These calculated values have been blurred a little, so none is exact.

The predicted metastable (+1/0) thermodynamic transition level below the conduction band edge for La-site Y adjacent to O-site F in hexagonal La2O3, using approximate HSE06, is 0.00 eV.
Note that the approximate r2SCAN+rVV10 with HSE06 band edges E_c(PtS2) - E_c(BiBrTe) for PtS2 on BiBrTe is 0.3 eV.
Approximate r2SCAN max. E_TS over solute jumps for diffusion of the As_Te-Va_Te complex in ZnTe (F-43m, zinc-blende, charge state +1): 2.6 eV.
The approximate HSE06 (VASP, unrelaxed, k points: 2) data give the energy of segregation from the bulk for As_Si in the film at the a-Ti0.62Si0.38/Si interface (sample 1, site 8, neighbors: 6 Ti, 2 Si) as about -0.87 eV.
With the approximate r2SCAN (VASP, on a learned potential's structure, mesh ang: 32) functional, the E_seg per defect for a Σ5(310) boundary in copper with S occupying interstice 1 and O occupying interstice 2 works out to about -1.16 eV.
With exchange and correlation described by approximate HSE06, the E_m along [0 0 1] for interstitial Sn diffusion in HfSiO4 (I4_1/amd, zircon-type, charge state +4) is about 1.86 eV.
For F at an interstitial site adjacent to Ga-site Ge in wurtzite GaN, the metastable (+2/+1) thermodynamic transition level below the conduction band edge expected from approximate HSE06 is 2.84 eV.
